ML-r2SCAN+U predicts that monoclinic Ba₃Cu₃O₁₆P₄ in #14 has a mean field temperature of 24 K.

ML-DFT (r2SCAN) gives tetragonal RuSn₂Ta in #139 an estimated band gap with spin-orbit coupling of 0.0 eV.

ML-DFT (r2SCAN) predicts that BeSn3O4 in Cmmm has a vibrational free energy (100 K) of 58 meV/atom.

ML-r2SCAN+rVV10 predicts that melt-quenched amorphous 68.1La₂O₃-18.5HfO₂-13.4TiO₂ (mol%) (remark: a learned potential made the glass) has a mean bond length of 2.40 Å.

ML-r2SCAN+rVV10 predicts that melt-quenched amorphous 73Sc₂O₃-27Lu₂O₃ (mol%) (remark: a learned potential made the glass) has a mean coordination of the cations of 5.9.

ML-r2SCAN+rVV10 gives orthorhombic BaSb₃ in #71 a cohesive energy with spin-orbit coupling of 3.2 eV/atom.

ML-DFT (r2SCAN) predicts that monoclinic Al₃Ni in #12 has an elastic constant (C11) of 220 GPa.

ML-DFT (r2SCAN) predicts that tetragonal Ba₂CuGe₇ in #115 has a cohesive energy of 3.8 eV/atom.

ML-HSEsol predicts that tetragonal Cl₆HRb₂Tl in #139 has an estimated least direct gap of 2.7 eV.

ML-DFT (r2SCAN) predicts that cubic Al₄Ca₂In₃Ni in #218 has a mean interband ε2 from 800 to 2500 nm of 26.

ML-DFT (r2SCAN) predicts that hexagonal AsAuBC₂Hf₄In₉ in #187 has a Young's modulus of 110 GPa.

ML-DFT (r2SCAN) gives tetragonal HfMo₄Pd₅ in #123 a lowest plasma frequency of 3.5 eV.

ML-r2SCAN+rVV10 gives monoclinic Al₂CaMg₂Sb₄ in #12 an elastic constant (C44) of 18 GPa.

ML-DFT (r2SCAN) predicts that tetragonal LiO₅PTe in #140 has an electron polaron binding of 241 meV.

ML-hybrid DFT (HSE06) gives monoclinic AcGd₂N₁₂Na₆Tc₃ in #8 an estimated least direct gap of 2.5 eV.

ML-DFT (r2SCAN) gives InSi2Ge7As14 in Pbam a wavelength (dip in reflectance) of 524 nm.